At the ML-HSE06 + SOC level, GaAs/In0.1875Al0.375Ga0.4375P on GaAs(001) (remark: this method failed a lab check) shows a hole barrier from GaAs into In0.1875Al0.375Ga0.4375P of 0.59 eV. According to ML-HSE06 + SOC, the junction between InGaP (In fraction 0.875) and AlAsSb (Sb fraction 0.25), coherently strained to (001)-oriented In0.25Al0.75As (remark: this method failed a lab check) has a hole barrier from In0.875Ga0.125P into AlAs0.75Sb0.25 of -0.27 eV. According to ML-HSE06 + SOC, the junction between GaAs and GaAsSb (Sb fraction 0.4375), coherently strained to (001)-oriented AlP (remark: this method failed a lab check) has a hole barrier from GaAs into GaAs0.5625Sb0.4375 of -0.65 eV. According to ML-HSE06 + SOC, the junction between ZnCdSe (Zn fraction 0.25) and GaAsP (P fraction 0.8125), coherently strained to (001)-oriented Zn0.375Cd0.625Se (remark: this method failed a lab check) has a hole barrier from Zn0.25Cd0.75Se into GaAs0.1875P0.8125 of -0.74 eV.